Machine-learning estimates, not calculations

Formula; Theory; Remark; Work of separation [J/m²]
Pt (111) [Fm-3m] on a V3B2 (110) [P4/mbm] substrate; surrogate r2SCAN+rVV10; -; 6.17
Fe (100) [Im-3m] on a DyNiSb (110) [F-43m] substrate; surrogate r2SCAN+rVV10; this method failed a lab check: work of separation; 2.71
Nb5N6 (0001) [P63/mcm] on a TaN (10-10) [P-62m] substrate; surrogate r2SCAN+rVV10; -; 3.19
LaCd (100) [Pm-3m] on a NbC (100) [Fm-3m] substrate; surrogate r2SCAN+rVV10; -; 2.11
I4/mmm Y2BiO2(103) on Im-3m Fe(100); surrogate r2SCAN+rVV10; -; 2.05
CuScS2 (11-20) [P3m1] on a HfSe3 (001) [P21/m] substrate; surrogate r2SCAN+rVV10; -; 0.35
P6/mmm LaGa2(10-11) on Pn-3m Cu2O(110); surrogate r2SCAN+rVV10; this method failed a lab check: work of separation; 2.45
Pm-3m Fe4N(111) on Pm-3m HfIr3(111); surrogate r2SCAN+rVV10; -; 5.32